Neural-network predictions (not calculations):

ML-r²SCAN+rVV10 run on bilayer Zn2Al2Te5 (remark: this method failed a lab check) finished: work of separation = 0.265 J/m²
ML-r²SCAN with HSE06 band edges run on ScYO₂Se (P2₁/m), Zr_Y (remark: further charges may be stable) finished: trap level Et − Ev (+/0) = 2.72 eV
ML-r²SCAN run on Ta₂RbO₅F (P4₁2₁2) finished: estimated band-gap energy = 4.12 eV
ML-r²SCAN run on ZnAu₃Sr₂ (Fmmm), neutral V_Zn, Zn-rich regime finished: formation energy E_f = 0.68 eV